ML-r2SCAN+rVV10 predicts that rhombohedral LaCuO<sub>3</sub>(01-12)/rhombohedral Sb<sub>2</sub>Te<sub>2</sub>Se(0001) (remark: this method failed a lab check) has an ideal work of separation of 1.11 J m⁻². ML-r2SCAN+rVV10 with HSE06 band edges predicts that an I substitutional on Te in monoclinic Zn<sub>9</sub>Ga<sub>4</sub>Te<sub>12</sub>Se<sub>3</sub> (No. 15) (remark: further charges may be stable) has a (1+/0) level relative to the valence band maximum of 1.73 eV.